Predictions of a model fitted to DFT for materials that may not exist (not simulated directly):

Q: What does ML-r²SCAN+rVV10 give for Ca1 Sb15 (P-1)?
A: The Poisson's ratio is 0.266.

Q: What does ML-r²SCAN+rVV10 give for a film of TaC (100) (Fm-3m) on CaWO4 (001) (I4_1/a)?
A: The minimum interfacial distance is 2.21 Å.

Task: estimate the ML-r²SCAN result for Cu2SiO3 (Imm2).
Answer: electron polaron effective mass 0.97 mₑ

Task: estimate the ML-r²SCAN result for V2Fe2NiIrPt2 (P-3).
Answer: largest principal plasma frequency 3.43 eV